# Properties predicted by machine learning for materials that may not exist

ML-r²SCAN predicts that YAl₃ (#194) has a resistivity × MFP, worst axis of 25 ×10⁻¹⁶ Ω m².

ML-r²SCAN gives ThAl₆₃Pd₃Rh₁₂ (#26) a resistivity × MFP, worst axis of 64 ×10⁻¹⁶ Ω m².

ML-r²SCAN predicts that CaY₄Zn₂ (#65) has a resistivity × MFP, worst axis of 55 ×10⁻¹⁶ Ω m².

ML-r²SCAN predicts that La₆ScIn₂ (#191) has a resistivity × MFP, worst axis of 28 ×10⁻¹⁶ Ω m².

ML-r²SCAN gives Ca₂MgNi₃As₄ (#115) a resistivity × MFP, worst axis of 42 ×10⁻¹⁶ Ω m².

ML-r²SCAN predicts that Zr2Pd2P3 (C2/m) has a resistivity × MFP, worst axis of 44 ×10⁻¹⁶ Ω m².

ML-r²SCAN predicts that Hf₃Ta₂Ir₃ (#193) has a resistivity × MFP, worst axis of 25 ×10⁻¹⁶ Ω m².

ML-r²SCAN predicts that LaMg₄Sn₂ (#136) has a resistivity × MFP, worst axis of 30 ×10⁻¹⁶ Ω m².